ML estimates for materials that may not exist.

| Compound | Space group | Case | Method | Remark | Result |
|---|---|---|---|---|---|
| Y4Au2O | P2_1/m | (103) surface plane | ML-DFT (r2SCAN) | - | surface energy 1.07 J/m2 |
| HfO(CO3) | I4/m | - | ML-r2SCAN+rVV10 | - | predicted band gap 4.61 eV |
| MoSSe monolayer (Se side down)/Rh(100) interface | - | - | ML-r2SCAN+rVV10 with HSE06 band edges | this method failed a lab check | electron barrier 1.04 eV |
| Ta2ZnN | P-3m1 | - | ML-DFT (r2SCAN) | - | shear modulus 97 GPa |
| CaMoB3 | P2_1/m | Ca and Mo on each other's sites, charge: 0 | ML-DFT (r2SCAN) | - | energy to exchange two nearby atoms 3.15 eV |
| Ag2Mg2CrO6 | C2/m | - | ML-DFT (r2SCAN) | - | formation energy -1.78 eV/atom |
| Na2H2Se | C2/c | - | ML-DFT (r2SCAN) | - | mean linear thermal expansion at 300 K 33.1 ppm/K |
| Pnnm RuP2(001) on F-43m AlAs(110) | - | - | ML-r2SCAN+rVV10 with HSE06 band edges | - | valence offset (film less substrate) 0.27 eV |
| Be2O(SiN2) | Pccn | Be on the N site | ML-r2SCAN with HSE06 band edges | further charges may be stable | transition level above valence band (0/-1) 4.12 eV |
| a-Ti0.57Si0.43O2 | - | - | ML-DFT (r2SCAN) | a learned potential made the glass | predicted gap with tail states 3.07 eV |
| ZrVSi contact to InGaAs2(001) | - | - | ML-DFT (r2SCAN) | - | interface energy -0.08 J/m² |
| Mn2Pd3Zn | Cmmm | - | ML-DFT (r2SCAN) | - | plasma frequency 3.12 eV |
| omega-Hf | - | dilute Ti solute | ML-DFT (r2SCAN) | - | heat of solution from its element 0.21 eV |
| amorphous Ge7Si68Te25 | - | - | ML-r2SCAN with HSE06's shift | a learned potential made the glass; this method failed a lab check | predicted Tauc gap 0.96 eV |
| Fm-3m NaCl(110) on Pnma SnSe(100) | - | - | ML-r2SCAN+rVV10 with HSE06 band edges | - | valence offset (film less substrate) -3.03 eV |
| TlGdBr3 | Pmn2_1 | - | ML-r2SCAN+U+rVV10 | - | shear modulus 7.4 GPa |
| crystalline Pd3AlC4 gate on a-ZrO2 | - | - | ML-DFT (r2SCAN) | a learned potential made the glass | unrelaxed work of separation 2.28 J/m² |
| Li5MgSbSe2 | P-3m1 | - | ML-r2SCAN+rVV10 | - | formation energy -1.12 eV/atom |
| WSe2 monolayer/a-Ta0.9La0.1O2.4 interface | - | - | ML-r2SCAN with hybrid band edges | a learned potential made the glass; this method failed a lab check | electron barrier 0.45 eV |
| Ca3(TaS4)2 | R-3m | (10-11) surface plane | ML-DFT (r2SCAN) | - | surface energy 0.33 J/m2 |
| BeY3N2 | P6_3/mmc | - | ML-DFT (r2SCAN) | - | plasma frequency 2.76 eV |
| P | R-3m | dilute Si solute | ML-r2SCAN+rVV10 | - | heat of solution from its element 0.51 eV |
| MoSe2 monolayer/a-La0.9Ca0.1O1.45 interface | - | - | ML-r2SCAN with hybrid band edges | a learned potential made the glass; this method failed a lab check | electron barrier 3.36 eV |
| a-Si0.33Ta0.26Y0.26Al0.15O1.925 | - | - | ML-DFT (r2SCAN) | a learned potential made the glass | formation energy -3.19 eV/atom |
| MoSSe monolayer (Se side down)/Nb(110) interface | - | - | ML-r2SCAN+rVV10 | - | unrelaxed work of separation 1.68 J/m² |
| MgSe2(100) on top of Sr4P2O(001) | - | - | ML-r2SCAN+rVV10 with HSE06 band edges | - | valence offset (film less substrate) -0.65 eV |
| Ti(0001) on Li3PO4(010) (lithiophosphate structure) | - | - | ML-r2SCAN+rVV10 with HSE06 band edges | - | electron barrier 2.95 eV |
| amorphous Al51Sc49 oxynitride with 12% N | - | - | ML-r2SCAN+rVV10 | a learned potential made the glass | Young's modulus 145 GPa |
| Y3WO6(BO3) | P6_3 | - | ML-DFT (r2SCAN) | - | bulk modulus 137 GPa |
| a-Ge0.26Sb0.08Te0.66 | - | - | ML-DFT (r2SCAN) | a learned potential made the glass | static dielectric constant 32.5 |
| HfNbMnCo | F-43m | - | ML-DFT (r2SCAN) | - | plasma frequency 3.70 eV |
| Pr2MoB2O9 | P-1 | - | ML-r2SCANh | 4f levels left out | predicted band gap 4.54 eV |